- face-centered cubic Pt(111) on orthorhombic NdBO3(100): ML-r2SCAN+rVV10 with HSE06 band edges (remark: this method failed a lab check; 4f levels left out) electron barrier 3.79 eV
- amorphous Hf56Co28Sc16 oxynitride with 28% N: ML-r2SCAN with HSE06's shift (remark: a learned potential made the glass; this method failed a lab check) predicted Tauc gap 3.44 eV
- cesium aluminum sulfide Cs3AlS3 (P2_1/c): ML-r2SCAN+rVV10 hole mass 10.6 m_e
- Sr2Cu(NbO4)2 (C2/m), (310) surface plane, from the bulk band edges: ML-r2SCAN ionization potential 6.16 eV
- Ba2Mg8InB2Mo8 (P-4m2): ML-r2SCAN energy of formation 0.00 eV per atom
- cubic zirconium oxysulfide, temperature: 300: ML-r2SCAN mean lattice thermal conductivity with one isotope of each element at 300 K by the Boltzmann equation in r2SCAN 9.7 W/(m K)
- Ba-Au-Bi compound Ba2Au7Bi (P-4m2): ML-r2SCAN plasma frequency 3.57 eV
- cesium beryllium lead selenide Cs2BePbSe4 (Fddd), (001) surface plane: ML-r2SCAN+rVV10 ionization potential 4.62 eV
- Cu2SbS (P-3m1): ML-HSE06+D3 predicted band gap 0.00 eV
- Y-Mg-Ga compound Y2Mg3Ga4 (Cmce): ML-r2SCAN plasma frequency 3.43 eV
- Si10H13BrO2 (I4/mcm): ML-r2SCAN+rVV10 energy of formation -0.29 eV per atom
- KMg2PTe (C2/m), (31-1) surface, from the bulk band edges: ML-r2SCAN ionization potential 4.42 eV
- cerium zirconium telluride CeZr2Te2 (Pc), (100) surface plane: ML-r2SCAN+rVV10 surface energy 0.83 J/m²
- potassium chromium telluride KCr2Te4 (P2_1/m): ML-r2SCAN+rVV10 predicted band gap 0.00 eV
- lithium magnesium selenide Li2MgSe2 (P2_1): ML-HSE06 predicted band gap 3.95 eV
- tetragonal YB4(100) covered by benitoite-type BaTiSi3O9(0001): ML-r2SCAN+rVV10 (remark: this method failed a lab check) work of separation 2.66 J/m²
- Ba2ZnO2F2 (I4/mmm): ML-r2SCAN bulk modulus 82 GPa
- Mn5Si3-type Ti5Si3(10-10) covered by tetragonal V3B2(110): ML-r2SCAN+rVV10 (remark: this method failed a lab check) work of separation 5.19 J/m²
- gallium aluminum phosphide GaAlP2 (P-4m2), C_P center: ML-r2SCAN with HSE06 band edges (remark: further charges may be stable) transition level above valence band (0/-1) 0.05 eV
- interface of Zn0.8125Mg0.1875O with Ga0.125Al0.875N, (0001) orientation, at the in-plane lattice constant of GaN: ML-HSE06 + spin-orbit coupling (remark: this method failed a lab check) hole barrier from the first layer into the second 0.44 eV
- NaCl-type TbAs(100) covered by trigonal CaMg2N2(0001): ML-r2SCAN+rVV10 (remark: this method failed a lab check) work of separation 0.87 J/m²
- sodium titanium bismuth oxide NaTi3BiO6 (R-3c): ML-r2SCAN (remark: without LO-TO splitting) top optical phonon 680 cm⁻¹
- BiZn2O2(NbO4) (Pnma), Zn_i diffusion, ion charge: 2, path: the easiest: ML-r2SCAN on a learned potential's paths migration barrier 0.60 eV
- Pnnm CrB4(001) on Cmcm Ta3N5(001): ML-r2SCAN+rVV10 (remark: this method failed a lab check) work of separation 2.77 J/m²